Machine-learning estimates, not calculations

{"formula": "4H-SiC", "case": "Pt substitutional on Si complexed with an Al substitutional on Si", "xc": "ML-predicted HSE06", "binding energy (Al(Si)^{×} + Pt(Si)^{•} → (Al(Si)-Pt(Si))^{•}, positive means attraction) [eV]": 0.67}
{"formula": "α-quartz SiO2", "case": "Li interstitial complexed with a C substitutional on O", "xc": "ML-predicted HSE06", "remark": "shallow levels aren't counted", "E(3+/2+) - E_VBM [eV]": 1.06}
{"formula": "diamond cubic Si", "sg": "Fd-3m", "case": "Te on Si's site next to interstitial Li", "xc": "ML-estimated HSE06", "remark": "shallow levels aren't counted", "E(2+/1+) - E_VBM [eV]": 0.34}
{"formula": "diamond (C)", "case": "F interstitial complexed with a Zn substitutional", "xc": "estimated HSE06", "binding energy (Zn(C)′′ + F(i)′ → (Zn(C)-F(i))′′′, positive means attraction) [eV]": -1.49}
{"formula": "InGaZnO4", "sg": "P2/m", "case": "Re substitutional on Zn complexed with a P substitutional on Ga, ordered alloy structure", "xc": "ML-HSE06", "binding energy (P(Ga)^{×} + Re(Zn)^{•} → (P(Ga)-Re(Zn))^{•}, positive means attraction) [eV]": 0.33}
{"formula": "baddeleyite-type HfO2", "case": "Fe substitutional on Hf complexed with a C substitutional on Hf", "xc": "estimated HSE06", "binding energy (C(Hf)^{••} + Fe(Hf)^{•} → (C(Hf)-Fe(Hf))^{•••}, positive means attraction) [eV]": 0.26}
{"formula": "monoclinic ZrO2", "case": "Ni substitutional on Zr complexed with a Ni substitutional on Zr", "xc": "surrogate HSE06", "binding energy (neutral pair from neutral constituents, positive means attraction) [eV]": 0.76}
{"formula": "NiSi2", "sg": "Fm-3m", "case": "F diffusing interstitially, fluorite-type", "xc": "estimated r2SCAN", "migration barrier [eV]": 0.73}
{"formula": "CdTe", "case": "Ta substitutional on Cd complexed with a Cu substitutional on Cd", "xc": "ML-estimated HSE06", "remark": "shallow levels aren't counted", "E_CBM - E(1+/0) [eV]": 1.46}
{"formula": "monoclinic Ga2O3", "case": "F substitutional on O complexed with a Cd substitutional on Ga", "xc": "surrogate HSE06", "binding energy (Fermi level at the conduction band minimum, positive means attraction) [eV]": 0.81}
{"formula": "c-BN", "case": "Li substitutional on B complexed with a La substitutional on B", "xc": "ML-predicted HSE06", "binding energy (La(B)^{•} + Li(B)^{•} → (La(B)-Li(B))^{••}, positive means attraction) [eV]": 2.13}
{"formula": "ZrSiO4", "sg": "I41/amd", "case": "Ni substitutional on Zr complexed with a N substitutional on O", "xc": "ML-estimated HSE06", "remark": "shallow levels aren't counted", "E_CBM - E(0/1-) [eV]": 4.22}
{"formula": "Cu2O", "sg": "Pn-3m", "case": "N interstitial complexed with a Hf substitutional on Cu", "xc": "estimated HSE06", "binding energy (Hf(Cu)^{•} + N(i)′ → (Hf(Cu)-N(i))^{×}, positive means attraction) [eV]": 1.5}
{"formula": "zinc-blende SiGe", "sg": "F-43m", "case": "B on Ge's site next to P on Ge's site, an ordered alloy", "xc": "ML-HSE06", "binding energy (Fermi level at the valence band maximum, positive means attraction) [eV]": 0.2}
{"formula": "CaF2", "sg": "Fm-3m", "case": "B migration by the interstitial mechanism, fluorite-type, charge +1", "xc": "ML-predicted r2SCAN", "migration barrier [eV]": 0.9}
{"formula": "rhombohedral LaAlO3", "sg": "R-3c", "case": "Ca on Al's site next to interstitial Fe", "xc": "ML-estimated HSE06", "binding energy (neutral pair from neutral constituents, positive means attraction) [eV]": 3.89}
{"formula": "Al2O3", "sg": "R-3c", "case": "As migration by the vacancy mechanism, corundum, on Al's site, paired with a vacancy of Al, charge -3", "xc": "surrogate HSE06", "migration barrier [eV]": 2.55}
{"formula": "CuAu-I ordered In0.5Ga0.5As", "case": "In-site vacancy complexed with a B substitutional on In, ordered alloy structure", "xc": "estimated HSE06", "binding energy (B(In)^{×} + V(In)^{×} → (B(In)-V(In))^{×}, positive means attraction) [eV]": 0.1}
{"formula": "hexagonal La2O3", "sg": "P-3m1", "case": "O self-interstitial complexed with a C substitutional on La", "xc": "ML-estimated HSE06", "remark": "shallow levels aren't counted", "E(1+/1-) - E_VBM [eV]": 1.68}
{"formula": "rutile GeO2", "sg": "P42/mnm", "case": "Ga on Ge's site next to W on Ge's site", "xc": "estimated HSE06", "binding energy (Ga(Ge)′ + W(Ge)^{•} → (Ga(Ge)-W(Ge))^{×}, positive means attraction) [eV]": 0.51}
{"formula": "beta-Si3N4", "case": "O interstitial complexed with a N-site vacancy", "xc": "ML-HSE06", "remark": "shallow levels aren't counted", "E(1-/3-) - E_VBM [eV]": 4.81}
{"formula": "wurtzite GaN", "sg": "P63mc", "case": "As on Ga's site next to interstitial H", "xc": "ML-HSE06", "binding energy (Fermi level at the conduction band minimum, positive means attraction) [eV]": 0.77}
{"formula": "sinoite (Si2N2O)", "case": "P substitutional on N complexed with a C substitutional on N", "xc": "ML-estimated HSE06", "remark": "shallow levels aren't counted", "E(0/1-) - E_VBM [eV]": 2.79}
{"formula": "ordered Hf0.5Zr0.5O2", "sg": "Pc", "case": "Cu interstitial complexed with an As substitutional on O, ordered alloy structure", "xc": "estimated HSE06", "remark": "shallow levels aren't counted", "E(8+/7+) - E_VBM [eV]": 0.77}